Within ML-r2SCAN, Sr2PdAl3 [Pmm2] (remark: probably metallic, and in good metals electrons carry most of the heat) is found to have a lower limit of lattice thermal conductivity of 0.589 W/m-K.
Within ML-r2SCAN, CuRhSc2O [P4/mmm, #123] (remark: probably metallic, and in good metals electrons carry most of the heat) is found to have a lower limit of lattice thermal conductivity of 1.12 W/m-K.